β-Al0.75In0.5Ga0.75O3/β-Al0.75Ga1.25O3 on β-Al0.75Ga1.25O3(−201) by an ML model of a dielectric-dependent hybrid+SOC (remark: this method failed a lab check) => valence band offset ΔEv (positive if lower in β-Al0.75Ga1.25O3) 0.50 eV
crystalline Mo3Ir on amorphous HfSiO4 with 2 O/nm² between them by ML-r2SCAN (remark: a learned potential made the glass; this method failed a lab check) => effective metal work function 4.60 eV
YB12 on c-BN(001) by ML-r2SCAN with HSE06 band edges (remark: this method failed a lab check) => n-SBH 3.07 eV
Hf5Si3 contact on β-Ga2O3(001) by ML-r2SCAN => interfacial energy -2.03 J m-2
hexagonal O8Ti3Zn2(10-10) surface (P6_3mc) by ML-RPBE => OH adsorption energy (RPBE) 1.18 eV
amorphous Sn20As4Se66Te10 by ML-r2SCAN+rVV10 (remark: a learned potential made the glass) => E_form -0.13 eV atom⁻¹
Ac2InTe (Cmcm) by ML-r2SCAN+rVV10 => shear modulus G 25.7 GPa
Mo(110) on top of HfSiO4(100) by ML-r2SCAN+rVV10 with HSE06 band edges => n-SBH 2.50 eV
GaAs0.5P0.5/Al0.4375Ga0.5625As on GaP(001) by ML-HSE06+SOC (remark: this method failed a lab check) => conduction band offset ΔEc (positive if lower in GaAs0.5P0.5) -0.20 eV
orthorhombic AlB8Ca3Mn2Ti6 (Cmmm) by ML-r2SCAN => ωp 2.20 eV
tetragonal Ag2S2Sr (I4_1/amd), F dopant on a S site (FS) by ML-r2SCAN+rVV10 with HSE06 band edges (remark: further charges may be stable) => donor level (+1/0) above Ev 1.65 eV
triclinic Ga3LaO3(001) surface (P1) by ML-r2SCAN => vacuum work function 3.94 eV
melt-quenched amorphous In–Zn–Ta–O (20.8 at.% In, 12.8 at.% Zn, 6.4 at.% Ta and 60 at.% O) by ML-r2SCAN+rVV10 (remark: a learned potential made the glass) => Young's modulus E 102 GPa
CaZr0.5Ge0.5O3/BaTi0.5Ge0.5O3 on LaAlO3(001) by an ML model of a dielectric-dependent hybrid+SOC (remark: this method failed a lab check) => valence band offset ΔEv (positive if lower in BaTi0.5Ge0.5O3) -0.64 eV
melt-quenched amorphous Al–Ba–Hf–Si–O–N (18.7 at.% Al, 13.7 at.% Ba, 10.5 at.% Hf, 2.7 at.% Si, 27.2 at.% O and 27.2 at.% N) by ML-r2SCAN+rVV10 (remark: a learned potential made the glass) => Young's modulus E 93 GPa
orthorhombic AsGe5Sc4Te6 (Pmc2_1) by ML-r2SCAN+rVV10 => shear modulus G 37.1 GPa